Crystal & Symmetry & Theory & n \\
\hline
ScS$_2$O$_7$ & I$\bar{4}$3m, No. 217 & ML-r²SCAN & 1.65 \\
Ca4Au2O9 & P-3c1 & ML-r²SCAN & 2.2 \\
germanium dichloride & P$\bar{3}$m1, No. 164 & ML-r2SCAN+U+rVV10 and HSE06 & 2.1 \\
Fr6Zn2HgO6 & Cmcm & ML-HSE06 & 1.9 \\
Y5Cu3Sb2Se10 & P63cm & ML-HSE06 & 3.0 \\
YSbF8 & P21/m & ML-r2SCAN, of the electrons alone, at long wavelengths & 1.49 \\
CeGe₆O₁₄ & No. 25 & ML-r2SCANh, of the electrons alone, at long wavelengths & 2.0 \\
AgMgAlTe$_3$ & I$\bar{4}$2d, No. 122 & ML-r2SCAN, of the electrons alone, at long wavelengths & 2.6 \\
Sr$_3$MoO$_6$ & C2/m, No. 12 & ML-r²SCAN & 2.0 \\
ordered Zn$_2$Si$_{0.5}$Ge$_{0.5}$Se$_4$ & I$\bar{4}$, No. 82 & ML-r²SCAN & 2.6 \\
SrCd$_2$Cl$_6$ & Pbcn, No. 60 & ML-r2SCAN and r2SCAN+rVV10 & 1.8 \\
LiMgNiMoO$_4$ & I$\bar{4}$m2, No. 119 & ML-HSE06 & 2.2 \\
Ac$_6$PbAs$_2$S$_{14}$ & P3, No. 143 & ML-r²SCAN & 2.6 \\
BeCdGe$_2$As$_4$ & I$\bar{4}$, No. 82 & ML-r2SCANh, of the electrons alone, at long wavelengths & 3.4 \\
Ca$_2$Ta$_2$V$_4$I$_4$O$_9$ & P2$_1$, No. 4 & ML-HSE06 & 2.1 \\
Tl$_2$Au$_2$P$_2$O$_6$ & C2/m, No. 12 & ML-r2SCAN and r2SCAN+rVV10 & 2.1 \\
CrSnPO$_6$ & P1, No. 1 & ML-r2SCAN+U and HSE06 & 1.9 \\
Mg$_2$GaO$_2$(BO$_3$) & Pbam, No. 55 & ML-r²SCAN & 1.8 \\
CsSn2F5 & I4/mcm & ML-r2SCAN and r2SCAN+rVV10 & 1.7 \\
Sr$_2$Ag$_2$TeSeF$_2$ & P4mm, No. 99 & ML-r²SCAN & 2.3 \\
tribarium tungstate & C2/m, No. 12 & ML-HSE06 & 2.0 \\
SrLiAl$_7$GaSb$_9$ & Cc, No. 9 & ML-HSE06 & 3.3 \\
V$_2$Se$_3$O$_8$ & C2/c, No. 15 & ML-HSE06 & 2.0 \\
Ti$_2$NO$_2$(AsO$_4$)$_2$ & P2$_1$/c, No. 14 & ML-HSE06 & 1.8 \\
Sr$_3$CdSe$_4$ & P6$_3$, No. 173 & ML-r²SCAN & 2.3 \\
TiIrBi & F$\bar{4}$3m, No. 216 & ML-HSE06 & 4.2 \\
Fe(BF$_4$)$_3$ & P6$_3$/m, No. 176 & ML-r2SCAN+U and HSE06 & 1.43 \\
FrFeSn$_2$F$_8$ & Fddd, No. 70 & ML-r2SCAN+U and HSE06 & 1.66 \\
TlZnZrF$_7$ & Cmcm, No. 63 & ML-HSE06 & 1.60 \\
La$_2$ScGaO$_6$ & P2$_1$/c, No. 14 & ML-HSE06 & 2.1 \\
Sr$_5$CaSe$_6$ & C2/m, No. 12 & ML-HSE06 & 2.2 \\
Bi(IO$_3$)(SeO$_3$) & P2$_1$/c, No. 14 & ML-HSE06 & 2.0 \\